Q: What does an ML model of a learned potential give for glassy Si–As–S (8 at.% Si, 6 at.% As and 86 at.% S)?
A: The mass density ρ_m is 2.01 g/cm³.

Q: What does ML-DFT (r2SCAN) give for tetragonal Co6 Cu6 Ru5(112) surface (I4/mmm)?
A: The electron work function is 4.63 eV.

Q: What does ML-hybrid DFT (HSE06) give for cubic Bi1 Hf1 O6 Rb2 (Fm3̄m)?
A: The predicted band gap is 0.00 eV.

Task: estimate the ML-r²SCAN+rVV10 result for CdCl₂ (0001)/Sr₂ZnN₂ (001) (remark: this method failed a lab check).
Answer: interfacial work of separation 0.52 J m⁻²

Q: What does ML-r²SCAN and r²SCAN+rVV10 give for monoclinic Au1 Cd1 Cs1 S36 W18 (Cm)?
A: The static ε_r is 10.5.

Task: estimate the ML-r²SCAN+rVV10 result for InSe (0001) (P6₃/mmc)/ZnPtF₆ (011̄2) (remark: this method failed a lab check).
Answer: interfacial work of separation 0.20 J m⁻²

Q: What does ML-DD-r²SCANH with spin-orbit coupling give for ZnRuSbO6 (P42nm)?
A: The predicted band gap is 2.00 eV.

Task: estimate the ML-r²SCAN with hybrid band edges result for amorphous Cs0.8B0.2O1.9 on GaN (remark: a learned potential made the glass; this method failed a lab check).
Answer: conduction band step from the semiconductor to the insulator 1.60 eV